Surrogate-model predictions for real and hypothetical materials.

With ML-r²SCAN+rVV10, we obtain for the (100) facet of InPtSn in F-43m, no. 216 a workfunction of 4.49 eV.

With ML-r²SCAN+rVV10, we obtain for Pmn21 WTe2(001) on Pmn21 Cu3AsS4(010) (remark: this method failed a lab check) a work of interfacial separation of 0.30 J/m2.

Calculations on double perovskite Ca2MnO6W with ML-HSE yield an ε_inf of 4.34.

With an ML model of the study of adsorption in HSE06+D4 (starting from r²SCAN's structures), we obtain for the (11-1) facet of Ca3O8Ta2 in C2/c, no. 15 a HSE06+D4 adsorption energy of fluorine of 1.15 eV.

With ML-r²SCAN, we obtain for the interface between PdTe2 and In2AsP (001) a specific interfacial energy of 0.56 J/m2.

Calculations on the interface between ZrIr3 and InAlAs2 (110) with ML-r²SCAN yield a specific interfacial energy of 0.69 J/m2.

Calculations on Ag2BaS7U2 in P1, no. 1 with ML-r²SCAN+rVV10 yield an estimated VBM–CBM gap of 0.63 eV.

With ML-r²SCAN, we obtain for Mo3Ta3W2 in I4/m, no. 87 an estimated VBM–CBM gap of 0.00 eV.

Calculations on the (10-11) facet of C3Cd8Er6I12P4 in P31c, no. 159 with ML-r²SCAN yield an E_surf of 0.29 J/m2.

With ML-r²SCAN, we obtain for CdRh on amorphous HfO2 (remark: a learned potential made the glass; this method failed a lab check) an effective work function (EWF) of 4.01 eV.

With ML-r²SCAN, we obtain for amorphous Si54Ti37Al9 oxide (remark: a learned potential made the glass) a zero-frequency dielectric constant of 7.7.

With ML-r²SCAN with HSE06 band edges, we obtain for RhIn on GaN(10-10) (remark: this method failed a lab check) a φBn of 1.43 eV.

With an ML model of a dielectric-dependent hybrid with spin–orbit coupling, we obtain for the SrZr0.75Hf0.25O3/PbZr0.5Hf0.5O3 heterojunction grown on BaSnO3(001) (remark: this method failed a lab check) a conduction band offset of PbZr0.5Hf0.5O3 with respect to SrZr0.75Hf0.25O3 of -1.29 eV.

Calculations on Fm-3m Pd(111) on R-3m Al4C3(0001) with ML-r²SCAN+rVV10 with HSE06 band edges (remark: this method failed a lab check) yield a φBn of 1.08 eV.

With an ML model of a learned potential, we obtain for amorphous AlGaGeAsTe (atomic ratio Al:Ga:Ge:As:Te = 14:8:15:12:51) a density ρ of 4.97 g/cc.

With ML-GGA-PBEsol, we obtain for the (11-23) facet of Nb3Ge (niobium-germanium) in R-3c, no. 167 a workfunction of 3.99 eV.

With ML-r²SCANh, we obtain for BiGe8P31Si8Zn16 in P1, no. 1 an estimated VBM–CBM gap of 1.76 eV.

With ML-r²SCAN with HSE06 band edges, we obtain for the interface between Ta2Ni and c-BN (110) (remark: this method failed a lab check) a φBn of 3.07 eV.

Calculations on Ba4VCrSnWO12 in P21 with ML-r²SCAN+U yield a formation energy per atom of -2.76 eV per atom.

Calculations on amorphous La–Si–Al–O (23.3 at.% La, 8.8 at.% Si, 6.1 at.% Al and 61.8 at.% O) with ML-HSE (remark: a learned potential made the glass) yield an estimated electronic gap counting tail states of 5.36 eV.

Calculations on Ca2CuIn in P-3m1, no. 164 with ML-r²SCAN yield a modulus of rigidity of 16.9 GPa.

Calculations on Ga4Ru3Zn in C2/m, no. 12 with ML-r²SCAN yield an intraband plasma frequency of 2.87 eV.

Calculations on amorphous ScGeTeS (atomic ratio Sc:Ge:Te:S = 8:21:20:51) with ML-r²SCAN+rVV10 (remark: a learned potential made the glass) yield a density ρ of 3.51 g/cc.

Calculations on In6O12W in R-3, no. 148 with ML-r²SCAN yield a total (electronic + ionic) dielectric constant of 36.3.